Neural-network predictions for real and hypothetical materials:

With ML-HSE06, on the structure from r2SCAN, we obtain for RbAg2AsO4 (I-42m, tetragonal) an electronic contribution to the relative permittivity at the HSE06 level of 3.3. Calculations on W (110) deposited on Zr-terminated ZrB2 (0001) with ML-r2SCAN+rVV10 (remark: this method failed a lab check) yield an interfacial work of separation of 5.1 J/m^2. With ML-r2SCAN, we obtain for amorphous 49In2O3·39Y2O3·12Ta2O5 (remark: a learned potential made the glass) a DC dielectric constant of 18. With an ML model of a dielectric-dependent hybrid + SOC, we obtain for Ca0.5Pb0.5HfO3/SrZr0.75Hf0.25O3 on SrZrO3(001) (remark: this method failed a lab check) a conduction band offset ΔE_c (positive if lower in Ca0.5Pb0.5HfO3) of 0.2 eV. With ML-r2SCAN+rVV10, we obtain for NaLiRuCl6 (P-31c, trigonal) (remark: without LO-TO splitting) a highest phonon wavenumber at q = 0 (without LO–TO splitting) of 371 cm⁻¹. Calculations on Fe78Ta15W7 glass with ML-r2SCAN (remark: a learned potential made the glass) yield a formation energy per atom (E_form) of 0.2 eV/atom. With an ML model of a learned potential, we obtain for amorphous As71Mg29 oxide a density of 3.5 g/cm³. With ML-r2SCAN+U, we obtain for UTa6Mn12S27O3 (C2/c, monoclinic) a shear modulus G of 29 GPa.